Machine-learning estimates for known or invented materials (not simulated directly).

double-layer MnGa2S4 / ML-r2SCAN+rVV10 (remark: this method failed a lab check) / interlayer separation energy 0.298 J m-2